# Values estimated by a neural network for known or invented materials (not first-principles results)

Crystal	Symmetry	Case	Functional	Remark	Result
Sb	R-3m	isolated Ir impurity	ML-r2SCAN+rVV10	-	solution energy referenced to the solute's elemental chemical potential 0.82 eV
Zn2Si2As3P	C2	Rh on Zn's site, in the growth that favours it most	ML-r2SCAN with HSE06 band edges	further charges may be stable	defect formation energy at mid-gap 1.98 eV
SB4	Pnnm	-	ML-DFT-r2SCAN	-	average linear thermal expansion coefficient at 300 K 4.1 10⁻⁶/K
amorphous Si66Sr34 oxynitride with 19% N	-	-	ML-DFT-HSE06	a learned potential made the glass	predicted bandgap energy with band tails included 4.42 eV
Sc	P6_3/mmc	isolated Nb impurity	ML-DFT-r2SCAN	-	solution energy referenced to the solute's elemental chemical potential 0.76 eV
IrSbS	Pbca	Mg(i) center, growth conditions giving the lowest defect formation energy	ML-r2SCAN with HSE06 band edges	further charges may be stable	defect formation energy at mid-gap 3.12 eV
Al8Re9Si10	Pmm2	-	ML-DFT-r2SCAN	-	Drude plasma energy ħΩ_p 2.17 eV
C5H13As3O5	P21	-	ML-r2SCAN+rVV10	-	modulus of rigidity 6.8 GPa